At the ML-r2SCAN+rVV10 on a learned potential's paths level, F migration by the interstitial mechanism in TlThSe2F in P21/m (charge: -1, path: the easiest) shows a migration energy ΔE_m of 0.58 eV.